1. Ir4Si5(001) contact on Cu2ZnGeSe4(001): ML-r²SCAN+rVV10 with HSE06 band edges (remark: this method failed a lab check) Schottky barrier to the conduction band 0.07 eV
2. monoclinic AcGdI4Cl2 in No. 5: ML-DFT-HSE06 formation energy -2.00 eV per atom
3. amorphous Si51Zr34Bi15 oxide: ML-r²SCAN+rVV10 (remark: a learned potential made the glass) gravimetric density 4.27 g/cc
4. tetragonal LiHg2GaSe4(102) in No. 82: ML-DFT-r2SCAN γ_surf 0.32 J/m2
5. trigonal MgZnTe2 in No. 156, Hg on the Zn site (Hg_Zn), in the growth that favours it most: ML-r²SCAN+rVV10 with HSE06 band edges (remark: further charges may be stable) E_form (E_F at midgap) 0.05 eV
6. hexagonal Sc7Se3S5 in No. 186, neutral vacant Se site (Va_Se), Se-rich: ML-DFT-r2SCAN formation energy E_f 4.27 eV
7. Li4SeS in P4mm: ML-DFT-r2SCAN static dielectric constant 8.2
8. monoclinic Th2H3AgN4 in No. 15: ML-r²SCAN+rVV10 effective mass of electrons 0.86 m_e
9. orthorhombic Y5PdSi2 in No. 55: ML-DFT-r2SCAN estimated E_gap 0.00 eV
10. SrS(100)/HfSe2(0001) heterojunction: ML-r²SCAN+rVV10 with HSE06 band edges VBO (film − the substrate) 0.28 eV
11. Si3AsP3 in Pnma, temperature: 300: ML-DFT-r2SCAN κ_L (avg., isotopically pure, 300 K, r2SCAN-BTE) 27.9 W m-1 K-1
12. AuZn(110)/NdAlO3(11-20) junction: ML-r²SCAN+rVV10 (remark: this method failed a lab check) separation work 1.10 J/m2
13. monoclinic C4H8Cl2NiO2 in No. 15: ML-r²SCAN+rVV10 hole effective mass 8.4 m_e
14. tetragonal NaLuTe2 in No. 122: ML-rev-vdW-DF2 formation energy -1.06 eV per atom
15. RbCrSn6Se6S5 in R-3m: ML-DFT-HSE06 estimated E_gap 0.00 eV
16. Zr(0001)–LiAlO2(100) interface: ML-r²SCAN+rVV10 with HSE06 band edges Schottky barrier to the conduction band 1.70 eV